- orthorhombic Ir<sub>2</sub>Zr<sub>7</sub>Te<sub>2</sub> in Imm2, #44: ML-r²SCAN width of hyperbolic range 0.000 eV
- PdAu3Zn6 in P21/m: ML-r²SCAN width of hyperbolic range 0.000 eV
- LaPt3SnB in Cmcm: ML-r²SCAN width of hyperbolic range 0.000 eV
- tetragonal Ca<sub>5</sub>Se<sub>4</sub>Zn in P4/mmm, #123: ML-r²SCAN width of hyperbolic range 0.216 eV
- Sr2CaAu3Ga4 in P-4m2: ML-r²SCAN width of hyperbolic range 0.000 eV
- NdNb15Al4GaFe18 in Pm: ML-r²SCAN width of hyperbolic range 0.000 eV
- LaPd2MgAl4 in P4/nmm: ML-r²SCAN width of hyperbolic range 0.000 eV
- orthorhombic Ca<sub>2</sub>CuSr in Cmcm, #63: ML-r²SCAN width of hyperbolic range 0.000 eV
- orthorhombic AlCoFe<sub>6</sub>Zr<sub>4</sub> in Cmcm, #63: ML-r²SCAN width of hyperbolic range 0.000 eV
- tetragonal Ga<sub>2</sub>ZnRu<sub>5</sub>Mg<sub>2</sub> in P4/mbm, #127: ML-r²SCAN width of hyperbolic range 0.000 eV
- monoclinic Y<sub>6</sub>As<sub>2</sub>P<sub>3</sub>Pt<sub>2</sub>Se<sub>2</sub> in C2/m, #12: ML-r2SCAN+rVV10 width of hyperbolic range 0.185 eV
- rhombohedral La<sub>8</sub>P<sub>3</sub>Te<sub>3</sub>O in R-3m, #166: ML-r2SCAN+rVV10 width of hyperbolic range 0.000 eV